## BaSiSe$_{3}$ (space group C2/m, #12)
ML-r2SCAN+rVV10 results
K: 30 GPa

## Sr$_{3}$Rh$_{2}$Ga$_{9}$ (space group Immm, #71)
ML-DFT (r2SCAN) results
Poisson's ratio ν: 0.24